| Formula | Theory | Remark | Electron barrier height [eV] |
|---|---|---|---|
| a-Ti0.8La0.2O1.38N0.35 gate dielectric on Si | ML-r2SCAN with hybrid band edges | a learned potential made the glass; this method failed a lab check | 0.19 |
| a-Hf0.6P0.4O2.2 gate dielectric on GaN | ML-r2SCAN with hybrid band edges | a learned potential made the glass; this method failed a lab check | 3.08 |
| a-Y0.9V0.1O1.6 gate dielectric on GaN | ML-r2SCAN with hybrid band edges | a learned potential made the glass; this method failed a lab check | 1.28 |
| amorphous Sm0.7Y0.3O1.5 on Si3Ge | ML-r2SCAN with hybrid band edges | a learned potential made the glass; this method failed a lab check; 4f levels left out | 1.77 |
| a-Al0.9Ho0.1O1.5 gate dielectric on GaN | ML-r2SCAN with hybrid band edges | a learned potential made the glass; this method failed a lab check; 4f levels left out | 2.46 |
| a-Ta0.8Ti0.2O2.4 gate dielectric on GaN | ML-r2SCAN with hybrid band edges | a learned potential made the glass; this method failed a lab check | 1.10 |
| a-Sn2Tb2O7 gate dielectric on 1L-WSe2 | ML-r2SCAN with hybrid band edges | a learned potential made the glass; this method failed a lab check; 4f levels left out | 0.09 |
| a-Mg2Y2O5 gate dielectric on Si | ML-r2SCAN with hybrid band edges | a learned potential made the glass; this method failed a lab check | 1.63 |
| a-La0.5Ti0.5O1.07N0.46 gate dielectric on 4H-SiC | ML-r2SCAN with hybrid band edges | a learned potential made the glass; this method failed a lab check | -0.30 |
| a-Y2Zn2O5 gate dielectric on GaN | ML-r2SCAN with hybrid band edges | a learned potential made the glass; this method failed a lab check | 0.36 |
| a-Y0.6Ga0.4O1.5 gate dielectric on SiGe | ML-r2SCAN with hybrid band edges | a learned potential made the glass; this method failed a lab check | 1.34 |
| a-Al0.8Zr0.2O1.6 gate dielectric on Si3Ge | ML-r2SCAN with hybrid band edges | a learned potential made the glass; this method failed a lab check | 1.91 |
| amorphous Ta0.6Hf0.4O1.97N0.22 on 4H-SiC | ML-r2SCAN with hybrid band edges | a learned potential made the glass; this method failed a lab check | 0.21 |
| a-La0.7Er0.3O1.5 gate dielectric on Si3Ge | ML-r2SCAN with hybrid band edges | a learned potential made the glass; this method failed a lab check; 4f levels left out | 1.99 |
| a-Ti0.6Sr0.4O1.6 gate dielectric on 1L-WSe2 | ML-r2SCAN with hybrid band edges | a learned potential made the glass; this method failed a lab check | 1.83 |
| a-Hf0.7Nb0.3O1.84N0.2 gate dielectric on GaN | ML-r2SCAN with hybrid band edges | a learned potential made the glass; this method failed a lab check | 0.95 |